Rough figures, taken from calculations and perturbed at random

{"compound": "zinc-blende gallium arsenide", "system": "(Te_As–Te_As) defect complex", "method": "approximate HSE", "complex binding energy (positive means attraction) for Fermi level in the middle of the gap [eV]": -0.48}
{"compound": "ordered Hf0.5Zr0.5O2", "space_group": "Pc, monoclinic", "system": "(Sc_Hf–La_Hf) defect complex, ordered alloy phase", "method": "approximate HSE", "complex binding energy (positive means attraction) for Fermi level at the conduction band minimum [eV]": 0.07}
{"compound": "monoclinic hafnium oxide", "system": "(F_i–Sn_Hf) defect complex", "method": "approximate HSE", "remark": "Sn_Hf–F_i(+1) can rearrange into a lower defect; Sn_Hf–F_i(+1) is lower with its parts further apart; Sn_Hf–F_i can rearrange into a lower defect; F_i(+1) can rearrange into a lower defect; F_i can rearrange into a lower defect", "complex binding energy (positive means attraction) for Sn_Hf⁰ + F_i⁺ -> (Sn_Hf-F_i)⁺ [eV]": 0.55}
{"compound": "SiGe", "space_group": "F-43m", "system": "H migration by the interstitial mechanism, ordered zinc-blende, charge +1", "method": "approximate r²SCAN", "3D migration energy barrier Em [eV]": 0.69}
{"compound": "zinc-blende indium phosphide", "space_group": "F-43m, cubic", "system": "(Zn_In–C_P) defect complex", "method": "approximate HSE", "complex binding energy (positive means attraction) for neutral defects [eV]": 0.11}
{"compound": "molybdenite (molybdenum disulfide)", "space_group": "P6_3/mmc, hexagonal", "system": "(F_S–F_S) defect complex", "method": "approximate HSE", "transition level ε(0/−) measured from the VBM [eV]": 1.03}
{"compound": "wurtzite aluminum nitride", "system": "(V_N–Ge_Al) defect complex", "method": "approximate HSE", "remark": "Ge_Al–v_N(-4) may not be converged; a lower state of Ge_Al–v_N(-3) may be missing", "transition level ε(3−/4−) measured down from the CBM [eV]": 0.59}
{"compound": "wurtzite gallium nitride", "system": "Mg diffusing interstitially, +2 charge state", "method": "approximate r²SCAN", "3D migration energy barrier Em [eV]": 2.33}
{"compound": "4H-silicon carbide", "space_group": "P6_3mc, hexagonal", "system": "(S_C–N_C) defect complex", "method": "approximate HSE", "transition level ε(3+/2+) measured down from the CBM [eV]": 0.87}
{"compound": "cubic yttrium oxide", "system": "(Si_Y–Hf_Y) defect complex", "method": "approximate HSE", "transition level ε(2+/0) measured from the VBM [eV]": 4.71}
{"compound": "wurtzite zinc oxide", "system": "Li diffusing interstitially, +1 charge state", "method": "approximate r²SCAN", "migration barrier along [0 0 1] [eV]": 0.06}
{"compound": "WSe2", "space_group": "P63/mmc", "system": "Zr migration by the interstitial mechanism, bulk 2H, charge +2, unpaired electrons: 2", "method": "approximate r²SCAN", "remark": "r2SCAN's barrier changed by -0.15 eV from the smaller supercell to the larger, so it may not be converged in the cell's size", "energy barrier for migration within the (0 0 1) plane [eV]": 0.73}
{"compound": "diamond cubic silicon", "space_group": "Fd-3m, cubic", "system": "(N_Si–In_Si) defect complex", "method": "approximate HSE", "remark": "at or just beyond a band edge in HSE06", "transition level ε(0/−) measured from the VBM [eV]": 1.53}
{"compound": "corundum alumina", "system": "Zn–vacancy pair moving on the Al sublattice, -4 charge state", "method": "approximate HSE", "remark": "The guest and the vacancy have formal charges of one sign, so they may repel, and be kept together only by the definition", "migration barrier along [1 2 -1] [eV]": 2.05}
{"compound": "Ti", "space_group": "P63/mmc", "system": "Ge migration by the vacancy mechanism, hcp, on Ti's site, paired with a vacancy of Ti", "method": "approximate r²SCAN", "energy barrier for migration within the (0 0 1) plane [eV]": 0.67}
{"compound": "LaAlO3", "space_group": "R-3c", "system": "Na migration by the interstitial mechanism, rhombohedral, charge +1", "method": "approximate r²SCAN", "3D migration energy barrier Em [eV]": 1.17}